Surrogate-model predictions

We ran ML-estimated HSE06 on Te on O's site next to Zn on Sn's site in alpha-SnO (P4/nmm) and found that its binding energy (positive if they attract) (Te_O(0) + Zn_Sn(-1) → Te_O–Zn_Sn(-1)) is 0.44 eV.
We ran ML-predicted HSE06 on a tin–sodium defect pair (Sn_In–Naᵢ) in ZnGaInO₄ (P2/m) (chemically ordered alloy) and found that its binding energy (positive if they attract) (Sn_In(+1) + Na_i(+1) → Sn_In–Na_i(+2)) is -0.38 eV.
When tin hopping between interstitial positions in AlAs (F4̄3m) (zinc-blende, q = +4) is calculated with ML-estimated r2SCAN, the migration barrier is 2.12 eV.
We ran ML-predicted HSE06 on the complex formed by tungsten substituting for strontium and vanadium in an interstitial position in tetragonal TiSrO₃ (I4/mcm) and found that its binding energy (positive if they attract) (W_Sr(+1) + vanadium_i(0) → W_Sr–vanadium_i(+1)) is 1.19 eV.
We ran estimated HSE06 on a molybdenum–silicon defect pair (Mo_Al–Si_Al) in rhombohedral perovskite AlLaO₃ (remark: shallow levels aren't counted) and found that its transition level above valence band (+3/+2) is 2.81 eV.
We ran estimated HSE06 on As on N's site next to interstitial F in Si2N2O (Cmc21) and found that its binding energy (positive if they attract) (As_N(+1) + F_i(-1) → As_N–F_i(0)) is 2.01 eV.
When a carbon–calcium defect pair (C_Ga–Ca_Ga) in wurtzite GaN (P6₃mc) is calculated with ML-HSE06, the binding energy (positive if they attract) (C_Ga(+1) + Ca_Ga(-1) → C_Ga–Ca_Ga(0)) is 1.17 eV.
When the complex formed by nickel in an interstitial position and vanadium in an interstitial position in diamond cubic Si is calculated with ML-predicted HSE06, the binding energy (positive if they attract) (Ni_i(0) + vanadium_i(+1) → Ni_i–vanadium_i(+1)) is 0.33 eV.
When nitrogen hopping between interstitial positions in ZrO₂ (P2₁/c) (monoclinic, q = +1) is calculated with surrogate r2SCAN, the migration barrier is 2.29 eV.
When a tantalum–potassium defect pair (Ta_In–Kᵢ) in CuAu-type In₀.₅Ga₀.₅As (chemically ordered alloy) is calculated with estimated HSE06, the binding energy (positive if they attract) (between neutral defects) is 0.16 eV.
We ran ML-estimated HSE06 on S on O's site next to Sb on Si's site in α-quartz SiO2 (P3221) (remark: shallow levels aren't counted) and found that its transition level above valence band (+3/+1) is 0.06 eV.
When Be on In's site next to interstitial C in zinc-blende InP (F-43m) is calculated with surrogate HSE06, the binding energy (positive if they attract) (Be_In(-1) + C_i(+1) → Be_In–C_i(0)) is 1.34 eV.
We ran ML-estimated HSE06 on a copper–copper defect pair (Cuᵢ–Cuᵢ) in β-Ga₂O₃ and found that its binding energy (positive if they attract) (Cu_i(+1) + Cu_i(+1) → Cu_i–Cu_i(+2)) is -0.02 eV.
When a boron–magnesium defect pair (B_Zr–Mg_Hf) in ordered Hf₀.₅Zr₀.₅O₂ (Pc) (chemically ordered alloy) is calculated with ML-predicted HSE06, the binding energy (positive if they attract) (B_Zr(-1) + Mg_Hf(-2) → B_Zr–Mg_Hf(-3)) is 0.06 eV.
When a gallium–lutetium defect pair (Ga_Ge–Lu_Ge) in zinc-blende Si₀.₅Ge₀.₅ (chemically ordered alloy) is calculated with ML-estimated HSE06, the binding energy (positive if they attract) (between neutral defects) is 0.62 eV.
When an indium–vacancy defect pair (In_La–V_La) in hexagonal La₂O₃ (P3̄m1) is calculated with ML-estimated HSE06, the binding energy (positive if they attract) (Fermi level at mid-gap) is 0.21 eV.
We ran surrogate HSE06 on an indium–silicon defect pair (In_Cd–Si_Te) in zinc-blende CdTe (F4̄3m) and found that its binding energy (positive if they attract) (between neutral defects) is 1.01 eV.
We ran estimated HSE06 on a carbon–copper defect pair (C_O–Cu_Hf) in monoclinic HfO₂ (remark: shallow levels aren't counted) and found that its transition level above valence band (-4/-5) is 4.32 eV.
We ran surrogate r2SCAN on phosphorus hopping between interstitial positions in BeO (P6₃mc) (wurtzite, q = +3) and found that its migration barrier is 2.38 eV.
We ran estimated HSE06 on interstitial Cu next to interstitial H in zinc-blende GaAs (F-43m) and found that its binding energy (positive if they attract) (Cu_i(+1) + H_i(+1) → Cu_i–H_i(+2)) is -0.12 eV.
When an iodine–carbon defect pair (I_O–Cᵢ) in hafnon (HfSiO₄) is calculated with surrogate HSE06, the binding energy (positive if they attract) (between neutral defects) is 2.92 eV.
When tungsten hopping between interstitial positions in Al₂O₃ (C2/m) (θ-phase, q = +6) is calculated with ML-estimated r2SCAN, the migration barrier is 2.72 eV.
We ran ML-predicted HSE06 on manganese hopping between interstitial positions in GeO₂ (P4₂/mnm) (rutile, q = 0) and found that its migration barrier is 0.45 eV.
We ran surrogate HSE06 on a boron–titanium defect pair (B_C–Ti_C) in diamond (C) (remark: shallow levels aren't counted) and found that its transition level below conduction band (0/-1) is 2.4 eV.
When beryllium hopping between interstitial positions in ZnTe (F4̄3m) (zinc-blende, q = +2) is calculated with ML-predicted HSE06, the migration barrier is 0.56 eV.
We ran ML-predicted HSE06 on a tellurium–tungsten defect pair (Te_Sb–W_Ga) in cubic GaSb and found that its binding energy (positive if they attract) (Fermi level at mid-gap) is 0.11 eV.
We ran ML-predicted HSE06 on a phosphorus–titanium defect pair (P_B–Ti_B) in BN (F4̄3m) and found that its binding energy (positive if they attract) (P_B(+2) + Ti_B(0) → P_B–Ti_B(+2)) is 0.38 eV.
When a tin–potassium defect pair (Sn_Al–Kᵢ) in w-AlN is calculated with ML-HSE06 (remark: shallow levels aren't counted), the transition level above valence band (-1/-2) is 5.49 eV.
When an aluminum–scandium defect pair (Al_C–Sc_Si) in 4H-SiC is calculated with estimated HSE06, the binding energy (positive if they attract) (between neutral defects) is 1.43 eV.
When a manganese–nickel defect pair (Mn_In–Ni_In) in bixbyite In₂O₃ (Ia3̄) is calculated with ML-predicted HSE06 (remark: shallow levels aren't counted), the transition level above valence band (+2/+1) is 0.46 eV.
When a gallium–magnesium defect pair (Ga_Zn–Mg_Zn) in cubic ZnS is calculated with ML-predicted HSE06 (remark: shallow levels aren't counted), the transition level below conduction band (+1/-1) is 0.27 eV.
When Ca on Si's site next to Lu on Si's site in beta-Si3N4 (P63/m) is calculated with ML-predicted HSE06 (remark: shallow levels aren't counted), the transition level above valence band (-1/-2) is 1.96 eV.